# Surrogate-model predictions for possibly hypothetical materials (not simulated directly)

Within ML-DFT-r2SCAN, a (201)-oriented InPt2Sc2 surface (space group No. 127) is found to have an E_vac − EF of 3.85 eV.
Within ML-DFT-r2SCAN, a (001)-oriented BiCo2Zr6 surface (space group No. 12) is found to have an E_vac − EF of 3.69 eV.